Provenance: each value below was estimated by a machine-learned model emulating the named method, and none was calculated or measured. Some random noise has been added.

Checked the surrogate HSE06 neutral complex binding energy for a single Li interstitial paired with Fe at a site normally held by Si at nearest-neighbour distance in 3C-SiC and got 2.8 eV.
The surrogate r2SCAN functional places the solute segregation energy (energy with the dopant at its preferred interface site less that with it in the semiconductor) for a single Ta interstitial at the Ca5Ge3 (relaxed from COD 1525750)/Ge(001) interface (remark: an idealized interface) at -1.6 eV.
The short answer is that the surrogate HSE06 binding energy (energy released when two neutral defects form a neutral pair) for the nearest-neighbour configuration of interstitial Zn and a single Au interstitial in GeO2 (P3121) is 2.2 eV.
Our surrogate r2SCAN+rVV10 estimate of the work of separation (relaxed, with the impurity staying on whichever surface gives the lower energy) for the Au(111)-on-Ta-ended ε-Fe2N-type Ta2N(0001) interface carrying 0.15 ML of Mg (remark: this method has passed no lab check, and failed one on pairs that react) is 4.0 J/m2.
For C at an interstitial site sitting between the Au3Cu (relaxed from COD 1510492) film and the Si(001) surface (remark: an idealized interface), we find the surrogate r2SCAN interfacial dopant segregation energy to be -0.93 eV.
The surrogate HSE06 pair stabilization energy (energy saved by combining two neutral defects into a neutral complex) for Pt at an interstitial site immediately neighbouring one Bi atom in place of a host O atom in monoclinic ZrO2 is 3.75 eV.
Based on surrogate HSE06, the binding energy (separated minus paired, all defects neutral) for an extra Li atom between lattice sites immediately neighbouring the Re_Ga substitutional defect in GaAs (F-43m) is estimated at about 0.5 eV.
The surrogate r2SCAN+rVV10 prediction for the separation energy per unit area (after relaxation, impurity kept on the side that minimizes the energy) of Al(111) bonded to β-silicon nitride-type Si3N4(10-10) with 9.1 S atoms per square nanometre in between (remark: this method failed its lab check) is 1.69 J/m2.
For the binding energy (energy released when two neutral defects form a neutral pair) for the Si vacancy immediately neighbouring the Cl_O substitutional defect in orthorhombic Si2N2O, the surrogate HSE06 value is about 7.29 eV.
In the surrogate HSE06 description of the first-neighbour pair formed by a single Ni interstitial and an interstitial F atom in In0.5Ga0.5As, with In and Ga in alternate (001) planes (the real alloy is mostly random), the binding energy (neutral pair relative to its separate neutral parts, positive if bound) is 0.8 eV.
In the surrogate HSE06 description of Al2O3 (R-3c) with Re occupying one Al site sitting right next to one Be atom in place of a host Al atom (remark: all defects neutral), the defect-pair binding energy is about 2.32 eV.
Evaluating the binding energy (cost of moving the two defects far apart, all species neutral) for an extra Hf atom between lattice sites immediately neighbouring one S atom in place of a host Se atom in zinc-blende ZnSe with surrogate HSE06 gives 0.66 eV.
The entry for the 1NN complex of one Zr atom in an interstitial position with a single Pt interstitial in rutile GeO2 records the surrogate HSE06 neutral-pair binding energy as 1.1 eV.
